Neural-network predictions (not simulated directly).

[ML-r2SCAN+rVV10] amorphous Sn53Zn31In16 oxide (remark: a learned potential made the glass): formation energy relative to the pure elements = -1.7 eV per atom
[ML-HSE] RbKLi₂O₂ (space group #129): predicted band-gap energy = 4.0 eV
[ML-r2SCAN+rVV10 with HSE06 band edges] monolayer WS2 on Mg(0001) (remark: this method failed a lab check): n-SBH = 0.4 eV
[ML-r2SCAN+rVV10 with HSE06 band edges] Cd₃MgTe₄ (space group #121), Cd-on-Te antisite, at the defect's most favorable μ limit (remark: further charges may be stable): defect formation enthalpy with the Fermi energy at midgap = 2.3 eV
[ML-HSE] Sr₄La₂MnFe₂O₁₂ (space group #2): high-frequency dielectric constant = 4.9
[ML-r2SCAN with HSE06 band edges] SrSc2O4 (space group Pnma), N on O's site (remark: further charges may be stable): acceptor ionization energy (0/−) = 1.9 eV
[ML-r2SCAN+U] Ba3C2O5 (space group Immm), at 300 K: kL (no isotope scattering) = 1.5 W m-1 K-1
[ML-r²SCAN] Nb₃Mo₂Fe (space group #65), (131) surface plane: electron work function = 4.4 eV
[ML-r²SCAN] La₃Au₂Ge₄ (space group #59): predicted band-gap energy = 0.0 eV
[ML-r2SCAN+U] Fe₃Ti(SeO₄)₆ (space group #82): G-modulus = 27 GPa
[ML-HSE] BaBi₂SnS₆ (space group #15): predicted band-gap energy = 1.6 eV
[ML-r2SCAN+U] BaMgVF₆ (space group #149): E_f = -3.7 eV per atom
[ML-r2SCAN with HSE06's shift] amorphous K34Si34Al32 oxide (remark: a learned potential made the glass; this method failed a lab check): predicted Tauc gap = 5.7 eV
[ML-DD-RSH-CAM] Sr₂CdAs₂ (space group #139), As vacancy (remark: further charges may be stable): charge-state transition level (+/0) referenced to the VBM = 1.1 eV
[ML-r²SCAN] Zr (zirconium) (space group #194), gold dissolved at low concentration: ΔH_sol (elemental solute reference) = -0.7 eV
[ML-r²SCAN] Nb₂VCu₂Ag₄O₉ (space group #164): E_f = -1.6 eV per atom